Estimates for ideal, clean interfaces

We ran estimated r2SCAN+rVV10 on a Pd7Se2(100)/CaCrO4(110) junction (remark: this method failed a lab check: work of separation) and found that its interface separation energy is 0.61 J/m².
We ran estimated r2SCAN+rVV10 on an Os(0001)/LiO(0001) junction (remark: this method failed a lab check: work of separation) and found that its interface separation energy is 1.09 J/m².
We ran estimated r2SCAN+rVV10 on Cmcm ScGe(111) on I4/mcm Hf2Ge(101) and found that its interface separation energy is 2.93 J/m².
We ran estimated r2SCAN+rVV10 on a TbMg(100)/RuP2(101) junction (remark: this method failed a lab check: work of separation) and found that its interface separation energy is 3.6 J/m².
We ran estimated r2SCAN+rVV10 on a LaRu2(100)/PtGe(001) junction and found that its interface separation energy is 2.99 J/m².
When a HfB2(10-11)/CoGa3(111) junction is calculated with estimated r2SCAN+rVV10, the interface separation energy is 2.73 J/m².
We ran estimated r2SCAN+rVV10 on a Ca3SnO(110)/cubic ZnS(110) junction and found that its interface separation energy is 0.88 J/m².
When an AlSb(111)A/InAs(111)A junction is calculated with estimated r2SCAN+rVV10, the interface separation energy is 1.54 J/m².